A fitted model's guesses for known or invented materials (not calculations).

ML-HSE06 gives the Sn_In defect in In4CdP4Se (#160) (remark: further charges may be stable) a (+/0) CTL above the VBM of 1.26 eV.

ML-HSE06 gives the H_i defect in SnTi2O5 (#61) (remark: further charges may be stable) a (+/0) CTL above the VBM of 2.02 eV.

ML-HSE06 predicts that the Sb_Ca defect in AuNb4Ca6Ba2O19 (#12) (remark: further charges may be stable) has a (+/0) CTL above the VBM of 1.82 eV.

ML-HSE06 predicts that the N_Ge defect in Sr9Ge5 (#176) (remark: further charges may be stable) has a (+/0) CTL above the VBM of 0.38 eV.

ML-DD-RSH-CAM gives the Co_Y defect in Cs3YP2O8 (#4) (remark: further charges may be stable) a (+/0) CTL above the VBM of 1.65 eV.

ML-r2SCAN with HSE06 band edges predicts that Ba on Ag's site in AgScSe2 (P-3m1) (remark: further charges may be stable) has a (+/0) CTL above the VBM of 1.46 eV.

ML-DD-RSH-CAM predicts that the Ni_Co defect in BiCo3N4 (#8) (remark: further charges may be stable) has a (+/0) CTL above the VBM of 0.71 eV.

ML-HSE06 predicts that O on N's site in Ta6Ti9Al14N36 (I-43d) (remark: further charges may be stable) has a (+/0) CTL above the VBM of 2.54 eV.

ML-r2SCAN+rVV10 with HSE06 band edges predicts that Eu on Sc's site in ScSiS3 (R-3) (remark: further charges may be stable) has a (+/0) CTL above the VBM of 0.44 eV.

ML-r2SCAN with HSE06 band edges predicts that the Ir_O defect in Ta2Sr4O9 (#176) (remark: further charges may be stable) has a (+/0) CTL above the VBM of 2.88 eV.

ML-HSE06 gives the Th_Zn defect in ZnCdTe2 (#115) (remark: further charges may be stable) a (+/0) CTL above the VBM of 1.69 eV.

ML-HSE06 gives the Mn_Te defect in MgTe2 (#205) (remark: further charges may be stable) a (+/0) CTL above the VBM of 0.28 eV.